Approximate values from a learned model for real and hypothetical materials:

* β-(AlxGa1−x)2O3 (x = 0.625)/β-Ga2O3, strained to β-Al1.5In0.25Ga0.25O3 (010): an ML model of a dielectric-dependent hybrid + SOC (remark: this method failed a lab check) hole barrier from the first layer into the second -0.07 eV
* β-Al0.75In0.5Ga0.75O3/β-Ga2O3, strained to β-AlGaO3 (010): an ML model of a dielectric-dependent hybrid + SOC (remark: this method failed a lab check) hole barrier from the first layer into the second 0.13 eV
* BaTiO3/KxNa1−xSbO3 (x = 0.5), strained to BaSnO3 (001): an ML model of a dielectric-dependent hybrid + SOC (remark: this method failed a lab check) hole barrier from the first layer into the second 0.54 eV
* β-(AlxIn1−x)2O3 (x = 0.75)/β-AlGaO3, strained to β-Al1.5In0.25Ga0.25O3 (010): an ML model of a dielectric-dependent hybrid + SOC (remark: this method failed a lab check) hole barrier from the first layer into the second -0.21 eV